Output of a DFT surrogate for materials that may not exist (not calculations).

Crystal & Symmetry & System & Method & Remark & Result \\
\hline
hexagonal NbVSbAs & P-6m2 & - & ML-r2SCAN meta-GGA & - & imaginary dielectric function ε2 (interband only) at 0.75 eV 38 \\
orthorhombic Gd12ScIn3O24 & Pmma & - & ML-r2SCAN+U shifted to the HSE06 gap & - & 589 nm refractive index 2.0 \\
SiO2(100) (I-42d) deposited on CdAs2(110) (I4122) & - & - & ML-r2SCAN+rVV10 with HSE06 band edges & - & Ec(SiO2) - Ec(CdAs2) 2.9 eV \\
monoclinic CrAs2 & C2/m & - & ML-r2SCAN meta-GGA & - & Debye characteristic temperature 403 K \\
monoclinic LaZn11Al & C2/m & - & ML-r2SCAN meta-GGA & - & net spin moment 0.00 μB/atom \\
orthorhombic Mg5Sn2As6 & Pbam & As_Sn defect, growth conditions most conducive to defect formation & ML-r2SCAN+rVV10 with HSE06 band edges & further charges may be stable & formation energy at the VBM for charge state 0 1.2 eV \\
ZrNiAl-type DyPdAl & - & - & ML-r2SCAN meta-GGA & - & elastic modulus c12 74 GPa \\
AgZn6V5 & C2/m & - & ML-r2SCAN meta-GGA & - & ρλ product along the least favorable axis 42 ×10⁻¹⁶ Ω m² \\